Surrogate-model predictions

According to surrogate r2SCAN+rVV10, P4/nmm BaHfN2(001) on F-43m GaSb(110) has an interface separation energy of 0.45 J/m^2.

At the surrogate r2SCAN+rVV10 level, Cs (110) (Im-3m)/InP (110) (F-43m) (remark: this method failed a lab check: work of separation) shows an interface separation energy of 0.79 J/m^2.

At the surrogate r2SCAN+rVV10 level, Nb3Sn (111) (Pm-3n)/WN (0001) (P-6m2) shows an interface separation energy of 5.2 J/m^2.

According to surrogate r2SCAN+rVV10, PtSb (10-10) (P6_3/mmc)/MoS2 (0001) (R3m) (remark: this method failed a lab check: work of separation) has an interface separation energy of 0.31 J/m^2.

At the surrogate r2SCAN+rVV10 level, Pd (111) (Fm-3m)/TmTl (111) (Pm-3m) shows an interface separation energy of 3.66 J/m^2.

According to surrogate r2SCAN+rVV10, MgAl2O4 (100) (Fd-3m)/AlInAs2 (001) (P-4m2) [zincblende (100)] has an interface separation energy of 1.26 J/m^2.

At the surrogate r2SCAN+rVV10 level, I41/amd Zr9S2(101) on R-3m Sr2NBr(10-14) (remark: this method failed a lab check: work of separation) shows an interface separation energy of 1.49 J/m^2.

According to surrogate r2SCAN+rVV10, Au (001) in contact with O-terminated PdCoO2 (0001) (remark: this method has passed no lab check, and failed one on pairs that react) has a work of interfacial separation per unit area of 1.95 J/m^2.

According to surrogate r2SCAN+rVV10, Ru5Si3 (010) (Pbam)/Ir2Si (100) (Pnma) has an interface separation energy of 4.48 J/m^2.

At the surrogate r2SCAN+rVV10 level, I4/mmm Sr4P2O(101) on I-42m Cu2CdSnTe4(001) shows an interface separation energy of 0.95 J/m^2.

According to surrogate r2SCAN+rVV10, Cd(0001) on BaSO4(100) (baryte structure) (remark: this method failed a lab check: a work of adhesion's change between two substrates) has a work of interfacial separation per unit area of 0.36 J/m^2.

At the surrogate r2SCAN+rVV10 level, Ta2Ni (110) (I4/mcm)/SmRh (111) (Pm-3m) shows an interface separation energy of 4.48 J/m^2.

At the surrogate r2SCAN+rVV10 level, Co (0001) (P6_3/mmc)/LiNbO3 (11-20) (R3c) (remark: this method failed a lab check: work of separation) shows an interface separation energy of 1.62 J/m^2.

At the surrogate r2SCAN+rVV10 level, MgAu (111) (Pm-3m)/Mg3Sb2 (10-11) (P-3m1) (remark: this method failed a lab check: work of separation) shows an interface separation energy of 1.23 J/m^2.

At the surrogate r2SCAN+rVV10 level, CoSi2 (110) (Fm-3m)/PrAlO3 (10-14) (R-3c) (remark: this method failed a lab check: work of separation) shows an interface separation energy of 1.51 J/m^2.

According to surrogate r2SCAN+rVV10, NbPd3 (101) (I4/mmm)/ZnV2O6 (201) (C2/m) (remark: this method failed a lab check: work of separation) has an interface separation energy of 3.09 J/m^2.

At the surrogate r2SCAN+rVV10 level, ZnAl2Se4 (100) (I-4)/RbF (100) (Fm-3m) shows an interface separation energy of 0.17 J/m^2.

At the surrogate r2SCAN+rVV10 level, Sr3SnO (100) (Pm-3m)/HfSi2 (010) (Cmcm) shows an interface separation energy of 2.23 J/m^2.

At the surrogate r2SCAN+rVV10 level, RuAl (110) in contact with β-gallia-type Ga2O3 (010) (remark: this method failed a lab check: a work of adhesion's change between two substrates) shows a work of interfacial separation per unit area of 2.39 J/m^2.

According to surrogate r2SCAN+rVV10, Os (10-10) (P6_3/mmc)/Pt2Ge3 (100) (Pnma) has an interface separation energy of 3.73 J/m^2.

According to surrogate r2SCAN+rVV10, P63/mmc Co(10-10) on I4/m Ti4O5(101) has an interface separation energy of 4.25 J/m^2.

At the surrogate r2SCAN+rVV10 level, Pm-3m CsPbF3(100) on Fd-3m MgIn2S4(100) shows an interface separation energy of 0.51 J/m^2.

At the surrogate r2SCAN+rVV10 level, Bi (0001) in contact with NaF (001) (remark: this method failed a lab check: a work of adhesion's change between two substrates) shows a work of interfacial separation per unit area of 0.18 J/m^2.

According to surrogate r2SCAN+rVV10, LaSb (100) (Fm-3m)/Pt2Ge3 (100) (Pnma) has an interface separation energy of 1.69 J/m^2.